# Estimates from a network trained on simulations for known or invented materials

compound, method, remark, result
AuCu on AlSb(001), ML-r²SCAN with HSE06 band edges, this method failed a lab check, barrier height ΦBn 1.00 eV
interface of β-Al0.5In0.25Ga1.25O3 with β-Al1.25In0.25Ga0.5O3 grown on β-Al0.25Ga1.75O3(010), an ML model of a dielectric-dependent hybrid + SOC, this method failed a lab check, CBO (β-Al1.25In0.25Ga0.5O3 − β-Al0.5In0.25Ga1.25O3) 0.53 eV